Surrogate-model predictions

Crystal  Method  Remark  Interface separation energy [J m-2]
P4/nmm LaOF(100)/P42/mnm Bi2MgO6(110) interface  estimated r²SCAN+rVV10  -  1.32
P4/mmm FePt(001) on P21/m PbTi3O7(001)  estimated r²SCAN+rVV10  this method failed a lab check: work of separation  2.07